Neural-network predictions (not first-principles results).

ML-r2SCAN with HSE06's shift run on amorphous silicon tungsten oxide (W/(Si+W) = 0.31) (remark: a learned potential made the glass; this method failed a lab check) finished: estimated Tauc band gap = 4.5 eV
ML-RPBE run on Sm2SbSe(01-15) (R-3m) finished: N adsorption energy (RPBE) = 0.4 eV
ML-r2SCAN meta-GGA run on In2MoO6 (P321) finished: ion-clamped dielectric constant (r²SCAN) = 5.4
ML-r2SCAN with HSE06 band edges run on Cs2Cd2O3 (C2/m), Cs monovacancy (remark: further charges may be stable) finished: (+1/0) defect level above the top of the valence band = 0.3 eV
ML-r2SCAN meta-GGA run on NiMoO4 (Cmcm), at 300 K finished: isotopically pure lattice thermal conductivity = 10 W/m-K
ML-r2SCAN+rVV10 run on HfS3 (Cmcm), (010) surface, from the bulk band edges finished: ionization potential (IP) = 6.1 eV
ML-r2SCAN meta-GGA run on amorphous hafnium scandium oxide (Hf0.84Sc0.16O1.92) (remark: a learned potential made the glass) finished: zero-frequency dielectric constant = 19
ML-r2SCAN with HSE06 band edges run on VB on ZnTe(110) (remark: this method failed a lab check) finished: Schottky barrier Φn = 0.9 eV
ML-HSE06 hybrid DFT run on K2Li14Pb3O14 (Immm) finished: estimated electronic band gap = 3.4 eV
ML-r2SCAN on a learned potential's paths run on La4AgCu6S10 (P4mm), S_i diffusion, path: the easiest finished: migration energy = 0.7 eV
ML-r2SCAN meta-GGA run on TiP on AlGaAs2(001) finished: interface energy per unit area = 1.2 J/m^2
an ML model of a dielectric-dependent hybrid + SOC run on interface of La0.5Bi0.5Ga0.75In0.25O3 with BaTiO3 grown on SrTiO3(001) (remark: this method failed a lab check) finished: conduction band offset ΔEc (positive if lower in La0.5Bi0.5Ga0.75In0.25O3) = -1.3 eV